These calculated values have been blurred a little, so none is exact

approximate DFT-HSE06 run on monoclinic ordered Hf0.5Zr0.5O2 (Pc), V_O-V_O, chemically ordered alloy finished: transition level above valence band (+4/+2) = 3.58 eV
approximate DFT-HSE06 run on sapphire (Al2O3), Ca_Al-Cu_i finished: transition level above valence band (+1/0) = 3.11 eV
approximate DFT-HSE06 run on CuAu-I ordered InGaAs2 (P-4m2), S on As's site next to interstitial H, an ordered alloy finished: transition level above valence band (+2/0) = 0.52 eV
approximate DFT-HSE06 run on monoclinic HfO2 (P21/c), Lu_Hf-Mg_Hf (remark: the host may rearrange around Lu_Hf–Mg_Hf(+1); the host may rearrange around Lu_Hf–Mg_Hf(0)) finished: transition level above valence band (+1/0) = 1.08 eV